Ge1 I2 Tm2 [R-3m] | ML-r²SCAN+rVV10 | θD (from mean phonon frequency): 207 K